At the ML-r2SCAN meta-GGA level, HfZn2 on BeTe(001) shows an interface energy per unit area of 0.58 J m-2.

At the ML-r2SCAN meta-GGA level, the MoNi₃/AlGaAs₂(110) interface shows an interface energy per unit area of 0.94 J m-2.

At the ML-r2SCAN meta-GGA level, the Dy/ZnO(0001̄) interface shows an interface energy per unit area of -7.10 J m-2.

According to ML-r2SCAN meta-GGA, the ZrH/Ge(111) interface has an interface energy per unit area of -0.43 J m-2.